A fitted model's guesses for real and hypothetical materials (not first-principles results):

[ML-r²SCAN+rVV10] tetragonal Zn2SnTe4 (space group I-42m, #121): shear modulus G = 18.6 GPa
[ML-r2SCAN meta-GGA] monoclinic Tl5PbSi3 (space group C2/c, #15), (20-1) slab: surface energy σ = 0.28 J/m²
[ML-r²SCAN with HSE06 band edges] tetragonal CuAlGeS4 (space group I-4, #82), interstitial H, growth conditions most conducive to defect formation (remark: further charges may be stable): defect formation energy at mid-gap = 1.69 eV
[ML-r²SCAN+rVV10] triclinic Pd24Ge7S6 (space group P1, #1): estimated band gap = 0.00 eV